{"compound": "Sb₂Te₂Se", "space_group": "Pnma", "method": "ML-r2SCAN+rVV10 shifted to the HSE06 gap", "onset of direct absorption at 10 per μm [eV]": 0.75}
{"compound": "C₁₃H₁₅N₃O₃", "space_group": "P312", "method": "ML-r2SCAN+rVV10 shifted to the HSE06 gap", "onset of direct absorption at 10 per μm [eV]": 4.28}
{"compound": "Zn₂BiCsCl₈", "space_group": "R3̄", "method": "ML-r2SCAN+rVV10 shifted to the HSE06 gap", "onset of direct absorption at 10 per μm [eV]": 4.64}
{"compound": "Bi₂LaCs₃Se₆", "space_group": "C2/m", "method": "ML-r2SCAN+rVV10 shifted to the HSE06 gap", "onset of direct absorption at 10 per μm [eV]": 3.03}
{"compound": "SnNa₄O₄", "space_group": "Cmcm", "method": "ML-r2SCAN shifted to the HSE06 gap", "onset of direct absorption at 10 per μm [eV]": 4.32}
{"compound": "Sn₂Sr₃S₇", "space_group": "P6₃", "method": "ML-r2SCAN+rVV10 shifted to the HSE06 gap", "onset of direct absorption at 10 per μm [eV]": 3.68}
{"compound": "BaAg2SnTeS3", "space_group": "P1", "method": "ML-r2SCAN+rVV10 shifted to the HSE06 gap", "onset of direct absorption at 10 per μm [eV]": 2.75}
{"compound": "pyrochlore Ru₂Tm₂O₇", "method": "ML-r2SCAN shifted to the HSE06 gap", "onset of direct absorption at 10 per μm [eV]": 2.20}
{"compound": "Ga₂SrSiO₃N₂", "space_group": "P2₁2₁2₁", "method": "ML-r2SCAN shifted to the HSE06 gap", "onset of direct absorption at 10 per μm [eV]": 5.65}
{"compound": "V₂Ba₂O₇", "space_group": "C2/m", "method": "ML-r2SCAN shifted to the HSE06 gap", "onset of direct absorption at 10 per μm [eV]": 5.15}
{"compound": "Ag₄AsRh₂CO₄F₁₂", "space_group": "P4/nmm", "method": "ML-r2SCAN shifted to the HSE06 gap", "onset of direct absorption at 10 per μm [eV]": 1.82}
{"compound": "Ag₂SrO₂", "space_group": "I4₁/amd", "method": "ML-r2SCAN shifted to the HSE06 gap", "onset of direct absorption at 10 per μm [eV]": 3.59}
{"compound": "Mg₂SrO₃", "space_group": "Pmmn", "method": "ML-r2SCAN+rVV10 shifted to the HSE06 gap", "onset of direct absorption at 10 per μm [eV]": 6.18}
{"compound": "Sc₂GeO₅", "space_group": "C2/c", "method": "ML-r2SCAN shifted to the HSE06 gap", "onset of direct absorption at 10 per μm [eV]": 6.71}
{"compound": "LiLa₂CsTeS₃", "space_group": "Cmcm", "method": "ML-r2SCAN+rVV10 shifted to the HSE06 gap", "onset of direct absorption at 10 per μm [eV]": 3.43}
{"compound": "TlLiNaK₅Te₄", "space_group": "Ibam", "method": "ML-r2SCAN+rVV10 shifted to the HSE06 gap", "onset of direct absorption at 10 per μm [eV]": 2.69}
{"compound": "Li2Al2Si5Ge5", "space_group": "Cc", "method": "ML-r2SCAN shifted to the HSE06 gap", "onset of direct absorption at 10 per μm [eV]": 2.09}
{"compound": "Hf₂KCs₃O₆", "space_group": "Ama2", "method": "ML-r2SCAN shifted to the HSE06 gap", "onset of direct absorption at 10 per μm [eV]": 6.16}
{"compound": "Ba₃Pb₂B₃O₉Cl", "space_group": "C222₁", "method": "ML-r2SCAN shifted to the HSE06 gap", "onset of direct absorption at 10 per μm [eV]": 4.98}
{"compound": "Co₂Cr₃Mg₂Sr₃O₁₄", "space_group": "P2₁", "method": "ML-r2SCAN+U shifted to the HSE06 gap", "onset of direct absorption at 10 per μm [eV]": 2.61}
{"compound": "Ge₄H₈I₁₆O₂", "space_group": "P1̄", "method": "ML-r2SCAN+rVV10 shifted to the HSE06 gap", "onset of direct absorption at 10 per μm [eV]": 2.78}
{"compound": "GaIn₂Ba₂RbBr₁₈", "space_group": "P1̄", "method": "ML-r2SCAN shifted to the HSE06 gap", "onset of direct absorption at 10 per μm [eV]": 3.36}
{"compound": "MgKI₃", "space_group": "Cmcm", "method": "ML-r2SCAN shifted to the HSE06 gap with spin–orbit coupling", "onset of direct absorption at 10 per μm [eV]": 4.87}
{"compound": "CaKI₃", "space_group": "Cmcm", "method": "ML-r2SCAN+rVV10 shifted to the HSE06 gap", "onset of direct absorption at 10 per μm [eV]": 5.34}
{"compound": "BeSc₂At₆Br₁₁", "space_group": "P1", "method": "ML-r2SCAN+rVV10 shifted to the HSE06 gap", "onset of direct absorption at 10 per μm [eV]": 2.20}
{"compound": "Fe₂BSe₄H", "space_group": "P4̄", "method": "ML-r2SCAN shifted to the HSE06 gap", "onset of direct absorption at 10 per μm [eV]": 2.28}
{"compound": "CuBi₂SrBa₂F₁₄", "space_group": "C2/c", "method": "ML-r2SCAN shifted to the HSE06 gap", "onset of direct absorption at 10 per μm [eV]": 7.45}
{"compound": "Dy2Mg2GeS6", "space_group": "Pmc21", "method": "ML-r2SCAN+rVV10 shifted to the HSE06 gap", "onset of direct absorption at 10 per μm [eV]": 2.91}
{"compound": "PdCuF₄", "space_group": "C2/m", "method": "ML-r2SCAN shifted to the HSE06 gap", "onset of direct absorption at 10 per μm [eV]": 3.52}
{"compound": "Ta₂Se₃S₆", "space_group": "P1̄", "method": "ML-r2SCAN+rVV10 shifted to the HSE06 gap", "onset of direct absorption at 10 per μm [eV]": 1.74}
{"compound": "MgLi₃Ag₃Cl₈", "space_group": "R3̄m", "method": "ML-r2SCAN shifted to the HSE06 gap", "onset of direct absorption at 10 per μm [eV]": 6.09}
{"compound": "Sn₃Nb₂TaCa₃Na₃N₁₂", "space_group": "C2/m", "method": "ML-r2SCAN+rVV10 shifted to the HSE06 gap", "onset of direct absorption at 10 per μm [eV]": 3.12}